Calculated results with some random noise added

Compound & Symmetry & Case & Functional & Remark & Transition level above valence band (+1/0) [eV] \\
\hline
monoclinic HfO2 & P21/c & Sn_Hf substitutional defect next to a single La atom replacing Hf & approximate HSE06 & the host may rearrange around La_Hf–Sn_Hf(+1) & 0.32 \\